Predictions of a model fitted to DFT for known or invented materials.

When orthorhombic NaGe$_{2}$Cl$_{5}$ (space group Cccm) is calculated with ML-DD-RSH-CAM with spin-orbit coupling, the estimated band gap is 4.57 eV.
When cubic Co$_{5}$NiSe$_{8}$ (space group F$\bar{4}$3m) is calculated with ML-HSE06, the estimated band gap is 0.00 eV.
We ran ML-HSE06 on monoclinic C$_{6}$H$_{20}$Cl$_{4}$N$_{4}$ (space group C2/m) and found that its estimated band gap is 5.72 eV.
When K2CaPd2O6 (space group C2/m) is calculated with ML-HSE06, the estimated band gap is 2.92 eV.
We ran ML-DD-r2SCANH with spin-orbit coupling on AgPrSeS (space group P3m1) (remark: 4f levels left out) and found that its estimated band gap is 2.73 eV.
We ran ML-HSE06 on orthorhombic GaKC$_{4}$O$_{8}$ (space group Cmcm) and found that its estimated band gap is 5.27 eV.
We ran ML-HSE06 on orthorhombic Zr$_{3}$Ca$_{11}$P$_{6}$O$_{32}$ (space group Cmc2$_{1}$) and found that its estimated band gap is 5.68 eV.
When tetragonal ZnSi$_{7}$Pt$_{2}$ (space group I$\bar{4}$m2) is calculated with ML-HSE06, the estimated band gap is 0.00 eV.
We ran ML-HSE06 on triclinic BeNaH$_{3}$ (space group P$\bar{1}$) and found that its estimated band gap is 5.70 eV.
We ran ML-HSE06 on Na2SrSnCl6 (space group Cmcm) and found that its estimated band gap is 4.39 eV.
We ran ML-HSE06 on rhombohedral In$_{2}$NiPbO$_{6}$ (space group R3) and found that its estimated band gap is 1.70 eV.
When UVO6 (space group R-3) is calculated with ML-HSE06, the estimated band gap is 2.62 eV.
When Ba8Sr8GeO17 (space group P21/m) is calculated with ML-HSE06, the estimated band gap is 2.67 eV.
We ran ML-HSE06 on tetragonal AmSeBr (space group P4/nmm) and found that its estimated band gap is 0.28 eV.
We ran ML-HSE06 on monoclinic RbCeC$_{2}$O$_{6}$ (space group C2/c) and found that its estimated band gap is 4.52 eV.
We ran ML-GW (G0W0@r2SCAN) on Na2USiO6 (space group P21/m) and found that its estimated band gap is 5.08 eV.